Estimated by a model fitted to DFT

orthorhombic Ag3Sn(100)/orthorhombic CoB(001) by surrogate r²SCAN+rVV10 → work of separation 2.74 J/m²